# A fitted model's guesses

crystal & symmetry & case & functional & ionization potential [eV] \\
\hline
Ag2PtSnF8 & P-1 & (01-1) surface, from the bulk band edges & ML-r²SCAN & 6.74 \\